These notes report only estimates from a machine-learned model of what the named methods would give, not calculations or measurements. Some random noise has been added.

Within the ML-predicted HSE06 hybrid DFT approximation, the complex binding energy (energy cost of separating the pair) for neutral defects for the (Co_i–Cr_i) defect complex in Si takes the value 1.6 eV.
For the association energy for neutral defects (> 0 is attractive) for Nb on Ge's site next to interstitial O in diamond-cubic Ge (Fd-3m), the ML-predicted HSE06 hybrid DFT value is 2.0 eV.
The E_bind (energy released on pairing) for neutral pair from neutral constituents that ML-predicted HSE06 hybrid DFT assigns to barium at a substitutional site adjacent to cobalt in an interstitial position (Ba_Ge–Coᵢ) in α-germanium is 1.96 eV.
Checked the ML-predicted HSE06 hybrid DFT binding energy (positive if they attract) (between neutral defects) for the Re-Re pair (ReGe–ReGe) in zinc-blende Si0.5Ge0.5 (ordered alloy) and got 0.5 eV.
[ML-predicted HSE06 hybrid DFT] The sequential binding energy (energy with which the preformed neutral cluster holds one further neutral interstitial) for the vacancy-centred Se3V cluster in diamond-cubic Ge (Fd3̄m, no. 227) with silver at an interstitial site attached is 2.7 eV.
Our ML-predicted HSE06 hybrid DFT estimate of the association energy (> 0 is attractive) for neutral defects for a complex of an interstitial Ti atom and Cl on a lattice site in diamond-cubic germanium is 2.8 eV.
The short answer is that the ML-predicted HSE06 hybrid DFT pairing energy for neutral defects (> 0 is attractive) for a hafnium–carbon defect pair (Hf_Ge–C_i) in zinc-blende Si0.5Ge0.5 (alloy in an ordered configuration) is 2.2 eV.
Note that the ML-predicted HSE06 hybrid DFT E_bind for neutral defects (energy released on pairing) for the Mg-Fe pair (Mg_Ge–Fe_i) in α-Ge is 1.69 eV.
The value we adopt for the ML-predicted HSE06 hybrid DFT E$_b$ (neutral pair from neutral constituents, energy cost of separating the pair) of the $\mathrm{Ag_{i}}$-$\mathrm{Ag_{i}}$ complex in zinc-blende Si$_{0.5}$Ge$_{0.5}$ (F$\bar{4}$3m, ordered arrangement of the alloy atoms) is 0.7 eV.
In the case of diamond cubic Si (Fd-3m) containing palladium at an interstitial site attached to a single Sn4V defect, the capture energy (drop in energy on adding one neutral interstitial to the neutral cluster) from ML-predicted HSE06 hybrid DFT is about 1.2 eV.
The ML-predicted HSE06 hybrid DFT data give the overall cluster binding energy (all species neutral, positive when more stable than the fully separated parts) for the S3GeV cluster in silicon-I as 8.70 eV.
Next is diamond cubic elemental silicon (No. 227) containing one hydrogen atom in an interstitial position attached to a cluster of three In substituted next to a vacancy, where ML-predicted HSE06 hybrid DFT puts the interstitial binding energy (relative to the existing neutral cluster and a distant neutral interstitial, positive if bound) at 2.2 eV.
For a system consisting of Cu on Si's site next to vanadium on Si's site in zinc-blende SiGe (F-43m, an ordered alloy), the ML-predicted HSE06 hybrid DFT association energy (neutral pair from neutral constituents, positive if bound) is about 1.00 eV.
For the overall binding energy of a vacancy decorated with one Sb and one C on adjacent substitutional sites in Si (remark: all defects neutral), ML-predicted HSE06 hybrid DFT yields about 2.06 eV.
At the ML-predicted HSE06 hybrid DFT level, the binding energy E_b for neutral defects (> 0 is attractive) for a complex of C in an interstitial position and N incorporated on the Si sublattice in zinc blende SiGe (ordered alloy) is about 2.7 eV.
In this work, the total binding energy (energy released on assembling the neutral cluster from isolated neutral defects) for a dopant-vacancy complex of composition N2V in α-Ge at the ML-predicted HSE06 hybrid DFT level is 3.38 eV.
With the ML-predicted HSE06 hybrid DFT functional, the E_b (neutral defects, > 0 is attractive) for vanadium in an interstitial position paired with substitutional Ga on the Si site in zinc-blende SiGe (an ordered alloy) works out to 1.4 eV.
Based on ML-predicted HSE06 hybrid DFT, the association energy (neutral defects, energy cost of separating the pair) for substitutional S complexed with substitutional Sc (S_Si–Sc_Si) in diamond cubic Si is estimated at about 3.0 eV.
